Approximate values from a learned model for materials that may not exist.

[ML-DFT-r2SCAN] AlMgPO (P6_3mc): hole Fröhlich coupling constant = 1.30